Y3InO6 (space group R-3), magnesium dopant on an indium site (MgIn), in the growth that favours it most | ML-r²SCAN with HSE06 band edges (remark: further charges may be stable) | formation energy with Fermi level in mid gap: 0.0 eV
2L-Ti5P2S4 | ML-r²SCAN+rVV10 (remark: this method failed a lab check) | work of separation: 0.40 J/m²
MoRh8 (space group C2/m) | ML-r²SCAN | bulk modulus: 287 GPa
niobium(IV) carbide (space group Fm-3m) | ML-r²SCAN | phonon-limited resistivity at 300 K: 22 μΩ cm
tin(101)/single-layer bismuth oxyiodide junction | ML-r²SCAN+rVV10 | unrelaxed work of separation: 0.3 J/m²
Pd5PtAl6 (space group Pmm2) | ML-r²SCAN | plasma frequency: 6.7 eV
(201)-oriented BiSbSe3 surface (space group Pnma), from the bulk band edges | ML-r²SCAN+rVV10 | ionization energy: 5.4 eV
amorphous SiO2/HfO2 stack with an oxide layer whose cations are 75% radium and 25% indium | ML-r²SCAN (remark: a learned potential made the glass; this method failed a lab check; the HfO2 is largely crystalline) | threshold shift: -1.01 V
(01-11)-oriented Ca2ZnAl2Si3 surface (space group P3m1) | ML-PBEsol | surface energy: 0.8 J/m²
K9V2Cu3Sb3O20 (space group C2/c) | ML-r²SCAN+U | formation energy: -1.9 eV per atom
dicalcium pyrophosphate (space group C2/m) | ML-r²SCAN | static dielectric constant: 7
ordered Zn3.5Cd3.5As5S5 (space group C2), neutral sulfur vacancy (VS), S-rich | ML-r²SCAN | formation energy: 3.0 eV